Machine-learning estimates, not calculations

cubic scandium sesquioxide [Ia-3, no. 206], As-Lu pair (AsO–LuSc)
functional: surrogate HSE06 hybrid DFT
pairing energy for neutral defects (energy cost of separating the pair): 0.06 eV

baddeleyite-type hafnium(IV) oxide, pair made of Ca replacing Hf and vanadium in an interstitial position
functional: estimated HSE06 hybrid DFT
pairing energy for (Ca_{Hf}-vanadium_{i}) (q = +3) from Ca_{Hf} (q = 0) + vanadium_{i} (q = +3) (energy cost of separating the pair): 0.42 eV